Compound & Theory & Shortest film–substrate distance [Å] \\
\hline
cubic SrTiO$_{3}$(110) on top of hexagonal LiO(10$\bar{1}$0) & ML-r²SCAN+rVV10 & 1.80 \\